Predictions of a model fitted to DFT for possibly hypothetical materials (not simulated directly):

monoclinic NbCaGe5S2IBr13 [C2/c, monoclinic] was studied in ML-r2SCAN + SOC, where its CB spin-splitting coefficient α equals 0.0000 eV Å.
Within ML-r2SCAN + SOC, RbLa2NbO6 [C2/m] is found to have a CB spin-splitting coefficient α of 0.0000 eV Å.
monoclinic (C2H6)(HAsO3F)2 [C2/c, monoclinic] was studied in ML-r2SCAN + SOC, where its CB spin-splitting coefficient α equals 0.0000 eV Å.
orthorhombic KGaS2O6 [Pnma, orthorhombic] was studied in ML-r2SCAN + SOC, where its CB spin-splitting coefficient α equals 0.0000 eV Å.
monoclinic SnCdNa2S4 [P21, monoclinic] was studied in ML-r2SCAN + SOC, where its CB spin-splitting coefficient α equals 0.0652 eV Å.
Within ML-r2SCAN + SOC, orthorhombic SnTiSeS3 [Pmn21, orthorhombic] is found to have a CB spin-splitting coefficient α of 0.1252 eV Å.
Within ML-r2SCAN + SOC, trigonal ordered Cs0.5K0.5BBr4 [P-3, trigonal] is found to have a CB spin-splitting coefficient α of 0.0000 eV Å.
monoclinic CeCaK2Te4 [P2/m, monoclinic] was studied in ML-r2SCAN + SOC, where its CB spin-splitting coefficient α equals 0.0000 eV Å.
Within ML-r2SCAN + SOC, orthorhombic TlNaRb2F6 [Fdd2, orthorhombic] is found to have a CB spin-splitting coefficient α of 0.0593 eV Å.
Within ML-r2SCAN + SOC, monoclinic CeKI4 [C2/m, monoclinic] is found to have a CB spin-splitting coefficient α of 0.0000 eV Å.
C11H7ClN4O [P-1] was studied in ML-r2SCAN + SOC, where its CB spin-splitting coefficient α equals 0.0000 eV Å.
triclinic TaCl5 [P-1, triclinic] was studied in ML-r2SCAN + SOC, where its CB spin-splitting coefficient α equals 0.0000 eV Å.
orthorhombic BiAg2K4Sb [Amm2, orthorhombic] was studied in ML-r2SCAN + SOC, where its CB spin-splitting coefficient α equals 0.1867 eV Å.
Within ML-r2SCAN + SOC, monoclinic H19C9N3O6 [C2/c, monoclinic] is found to have a CB spin-splitting coefficient α of 0.0000 eV Å.
monoclinic HfTl2I2Br4 [C2/m, monoclinic] was studied in ML-r2SCAN + SOC, where its CB spin-splitting coefficient α equals 0.0000 eV Å.
monoclinic Ag7H8C12N6O4 [P21/c, monoclinic] was studied in ML-r2SCAN + SOC, where its CB spin-splitting coefficient α equals 0.0000 eV Å.